Machine-learning estimates, not calculations

P4/mmm Sr2Nb5O9(001) on Fd-3m LiGa(100) by ML-predicted r2SCAN+rVV10 -> ideal work of separation (W_sep) 1.72 J/m2
R-3m PdCoO2(0001) on top of P-62m CaAgAs(0001) by ML-predicted r2SCAN+rVV10 (remark: this method failed a lab check: work of separation) -> ideal work of separation (W_sep) 2.69 J/m2
Pm-3m TmAu(111) on Cmcm TaB(001) by ML-predicted r2SCAN+rVV10 -> ideal work of separation (W_sep) 3.17 J/m2
Ga(010) on ZnGa2O4(001) (spinel structure) by ML-predicted r2SCAN+rVV10 (remark: this method failed a lab check: a work of adhesion's change between two substrates) -> separation work 1.34 J/m2
Fm-3m YH2(111) on top of R3m Ga3PO7(11-20) by ML-predicted r2SCAN+rVV10 (remark: this method failed a lab check: work of separation) -> ideal work of separation (W_sep) 2.57 J/m2
V(110) on B-ended TaB2(0001) (aluminium diboride structure) by ML-predicted r2SCAN+rVV10 (remark: this method has passed no lab check, and failed one on pairs that react) -> separation work 5.68 J/m2
P4/mmm CoPt(100) on top of Fm-3m ScS(100) by ML-predicted r2SCAN+rVV10 -> ideal work of separation (W_sep) 3.01 J/m2
Cmmm Ta5B6(010) on top of Pm-3m PdCu3(100) by ML-predicted r2SCAN+rVV10 -> ideal work of separation (W_sep) 5.11 J/m2
P6_3/mmc NiAs(10-10) on top of Fm-3m Rb2PtCl6(110) by ML-predicted r2SCAN+rVV10 (remark: this method failed a lab check: work of separation) -> ideal work of separation (W_sep) 0.3 J/m2
Fd-3m Bi2Ru2O7(100) on top of Fm-3m KI(100) by ML-predicted r2SCAN+rVV10 (remark: this method failed a lab check: work of separation) -> ideal work of separation (W_sep) 0.59 J/m2
Im-3m Na(110) on top of Pnma BaCu2S2(001) by ML-predicted r2SCAN+rVV10 (remark: this method failed a lab check: work of separation) -> ideal work of separation (W_sep) 1.16 J/m2
Cmcm CaAg(010) on top of Fm-3m Ir(111) by ML-predicted r2SCAN+rVV10 -> ideal work of separation (W_sep) 2.94 J/m2
Pmmn Cu3Ge(001) on top of Fm-3m YSb(100) by ML-predicted r2SCAN+rVV10 -> ideal work of separation (W_sep) 1.43 J/m2
P63/mmc V2GaC(0001) on P63mc MoN(11-20) by ML-predicted r2SCAN+rVV10 -> ideal work of separation (W_sep) 5.15 J/m2
P-3m1 SiTe2(10-10) on top of I4_1md NbAs(103) by ML-predicted r2SCAN+rVV10 -> ideal work of separation (W_sep) 0.82 J/m2
Pm-3m TmTl(111) on top of P6_3/mmc BaAgP(0001) by ML-predicted r2SCAN+rVV10 (remark: this method failed a lab check: work of separation) -> ideal work of separation (W_sep) 1.32 J/m2
Pnma NiGe(101) on top of P4_2/mmc PtS(112) by ML-predicted r2SCAN+rVV10 (remark: this method failed a lab check: work of separation) -> ideal work of separation (W_sep) 2.23 J/m2
C2/m Ni3Sn4(100) on top of R-3m Y2C(0001) by ML-predicted r2SCAN+rVV10 -> ideal work of separation (W_sep) 2.88 J/m2
Ir(001)/CoO-terminated PtCoO2(01−11) interface by ML-predicted r2SCAN+rVV10 (remark: this method has passed no lab check, and failed one on pairs that react) -> separation work 3.07 J/m2
I4/mmm TaNi2(112) on top of P6/mmm ThIr5(0001) by ML-predicted r2SCAN+rVV10 -> ideal work of separation (W_sep) 6.22 J/m2
Fm-3m Co2MnGa(110) on top of Fm-3m Au(111) by ML-predicted r2SCAN+rVV10 -> ideal work of separation (W_sep) 2.97 J/m2
Fm-3m Pt(111) on top of I-42m Zr3GeO8(001) by ML-predicted r2SCAN+rVV10 (remark: this method failed a lab check: work of separation) -> ideal work of separation (W_sep) 1.21 J/m2
P-3m1 Sc2C(0001) on Imma Ca3GeO(110) by ML-predicted r2SCAN+rVV10 (remark: this method failed a lab check: work of separation) -> ideal work of separation (W_sep) 1.54 J/m2
Pm-3n Nb3Te(111) on top of P2/c GdTaO4(001) by ML-predicted r2SCAN+rVV10 (remark: this method failed a lab check: work of separation) -> ideal work of separation (W_sep) 1.88 J/m2